These calculated values have been blurred a little, so none is exact.

In this work, the valence band offset Ev(Cu₂CdSiTe₄) − Ev(Ca₄P₂O) for Cu₂CdSiTe₄(001) on top of Ca₄P₂O(001) at the approximate r2SCAN+rVV10 with HSE06 band edges level is 0.24 eV.
Density functional theory with approximate r²SCAN puts the E_mig within the (0 0 1) plane for Ta interstitial migration in wurtzite AlN (charge state +2, unpaired electrons: 1) at about 1.82 eV.
Using approximate r²SCAN, we find that the E_bind for (Li_Be-V_Be)⁰ formed from Li_Be¹⁻ + V_Be¹⁺ (positive = bound) for a pair made of the Be vacancy and Li replacing Be in wurtzite BeO (P6₃mc) (remark: Li_Be–v_Be can rearrange into a lower defect) is 0.8 eV.
For a pair made of the N vacancy and Al replacing Si in beta-Si₃N₄, we find the approximate PBE0 E_bind for (Al_Si-V_N)²⁻ formed from Al_Si¹⁻ + V_N¹⁻ (positive = bound) to be -0.09 eV.
As for Be on Ga's site next to S on O's site in β-Ga2O3 (C2/m) (remark: S_O(+4) may not be converged; the host may rearrange around S_O(+4)), the E_bind for (Be_Ga-S_O)³⁺ formed from Be_Ga¹⁻ + S_O⁴⁺ (positive = bound) with approximate r²SCAN comes out at 2.4 eV.
In this work, the interface segregation energy E_seg with respect to bulk Si for Tl substituting for Ge or Si at the Si₀.₅Ge₀.₅/Si(001) heterointerface (sheet concentration of 0.84×10¹⁴ atoms/cm²) (remark: the alloy is an ordered stand-in) at the approximate r²SCAN level is about -0.23 eV.
For reference, the approximate r2SCAN+rVV10 with HSE06 band edges valence band offset Ev(AlInAs₂) − Ev(LaSF) for AlInAs₂(001) [zincblende (100)] on top of LaSF(001) is about 2.03 eV.
For a pair made of H at an interstitial site and the O vacancy in A-La₂O₃ (remark: the atom fills the vacancy), we find the approximate HSE metastable donor ionization energy (1+/0) to be 0.9 eV.
Approximate HSE | a pair made of the O vacancy and Nb replacing Sn in rutile SnO₂ | E_bind for neutral defects (positive = bound) | about -0.13 eV
